At the ML-DFT-r2SCAN level, NbAl on amorphous HfO2 (remark: a learned potential made the glass) shows an unrelaxed interfacial separation energy per unit area of 2.14 J/m2.
According to ML-DFT-r2SCAN, largely disordered Co3Sc in contact with a-Al2O3, with 2 interfacial O atoms per nm² (remark: a learned potential made the glass) has an unrelaxed interfacial separation energy per unit area of 3.44 J/m2.
According to ML-DFT-r2SCAN, Al3Lu in contact with a-ZrO2, with 4.5 interfacial O atoms per nm² (remark: a learned potential made the glass) has an unrelaxed interfacial separation energy per unit area of 3.48 J/m2.
According to ML-DFT-r2SCAN, LaAl in contact with a-HfO2 (remark: a learned potential made the glass) has an unrelaxed interfacial separation energy per unit area of 2.81 J/m2.
At the ML-DFT-r2SCAN level, largely disordered CaAu in contact with a-HfSiO4 (remark: a learned potential made the glass) shows an unrelaxed interfacial separation energy per unit area of 2.34 J/m2.
According to ML-DFT-r2SCAN, AuSi3 in contact with a-ZrO2 (remark: a learned potential made the glass) has an unrelaxed interfacial separation energy per unit area of 2.09 J/m2.
At the ML-DFT-r2SCAN level, crystalline HfW in contact with a-Al2O3 (remark: a learned potential made the glass) shows an unrelaxed interfacial separation energy per unit area of 3.88 J/m2.
At the ML-DFT-r2SCAN level, crystalline PdZn in contact with a-Al2O3 (remark: a learned potential made the glass) shows an unrelaxed interfacial separation energy per unit area of 0.93 J/m2.
At the ML-DFT-r2SCAN level, PtTl in contact with a-HfSiO4, with 7 interfacial O atoms per nm² (remark: a learned potential made the glass) shows an unrelaxed interfacial separation energy per unit area of 1.47 J/m2.
According to ML-DFT-r2SCAN, Ta3W on amorphous ZrO2 (remark: a learned potential made the glass) has an unrelaxed interfacial separation energy per unit area of 3.71 J/m2.
According to ML-DFT-r2SCAN, W3Ru in contact with a-HfSiO4 (remark: a learned potential made the glass) has an unrelaxed interfacial separation energy per unit area of 1.64 J/m2.
According to ML-DFT-r2SCAN, crystalline OsPb in contact with a-SiO2 (remark: a learned potential made the glass) has an unrelaxed interfacial separation energy per unit area of 0.13 J/m2.